Task: estimate the ML-r²SCAN result for Rb<sub>4</sub>CdTa<sub>5</sub>O<sub>15</sub>Cl [#75].
Answer: maximum thickness-shear-mode (TSM) coupling coefficient k² 1.0 %

Task: estimate the ML-r²SCAN result for Sr<sub>3</sub>Mo<sub>2</sub>N<sub>6</sub> [#44].
Answer: maximum thickness-shear-mode (TSM) coupling coefficient k² 52.5 %

Task: estimate the ML-r2SCAN+rVV10 and r2SCAN result for BeInAlSe<sub>4</sub> [#82].
Answer: maximum thickness-shear-mode (TSM) coupling coefficient k² 0.9 %

Task: estimate the ML-r2SCAN+rVV10 and r2SCAN result for Be<sub>7</sub>Cd<sub>2</sub>Se<sub>3</sub>S<sub>6</sub> [#9].
Answer: maximum thickness-shear-mode (TSM) coupling coefficient k² 0.6 %

Q: What does ML-r2SCAN+rVV10 and r2SCAN give for BaSrBeAs<sub>2</sub> [#36]?
A: The maximum thickness-shear-mode (TSM) coupling coefficient k² is 9.2 %.

Task: estimate the ML-r2SCAN+rVV10 and r2SCAN result for MgTlAlSe4 [I-4].
Answer: maximum thickness-shear-mode (TSM) coupling coefficient k² 3.2 %

Q: What does ML-r2SCAN+U and HSE06 give for BeCoGa<sub>4</sub>O<sub>8</sub> [#216]?
A: The maximum thickness-shear-mode (TSM) coupling coefficient k² is 0.1 %.

Q: What does ML-r2SCAN+rVV10 and r2SCAN give for Y<sub>3</sub>AlTe<sub>6</sub> [#36]?
A: The maximum thickness-shear-mode (TSM) coupling coefficient k² is 0.4 %.

Q: What does ML-r²SCAN give for Pb3Zr2SnO9 [P3m1]?
A: The maximum thickness-shear-mode (TSM) coupling coefficient k² is 50.1 %.

Q: What does ML-r²SCAN give for SSc10O16 [R3m]?
A: The maximum thickness-shear-mode (TSM) coupling coefficient k² is 3.1 %.

Q: What does ML-r²SCAN give for YWN<sub>3</sub> [#40]?
A: The maximum thickness-shear-mode (TSM) coupling coefficient k² is 2.5 %.

Task: estimate the ML-r2SCAN+rVV10 and r2SCAN result for AgAl<sub>2</sub>PSe<sub>2</sub> [#119].
Answer: maximum thickness-shear-mode (TSM) coupling coefficient k² 0.8 %

Task: estimate the ML-r²SCAN result for K2NiF4-type SrLaCoO<sub>4</sub> [#107].
Answer: maximum thickness-shear-mode (TSM) coupling coefficient k² 2.0 %

Task: estimate the ML-r²SCAN result for CaBiGaB<sub>2</sub>O<sub>7</sub> [#35].
Answer: maximum thickness-shear-mode (TSM) coupling coefficient k² 2.8 %

Q: What does ML-r²SCAN give for Rb<sub>3</sub>MnCrO<sub>8</sub> [#19]?
A: The maximum thickness-shear-mode (TSM) coupling coefficient k² is 0.3 %.

Q: What does ML-r²SCAN give for Ca<sub>2</sub>ZnCrN<sub>4</sub> [#121]?
A: The maximum thickness-shear-mode (TSM) coupling coefficient k² is 18.0 %.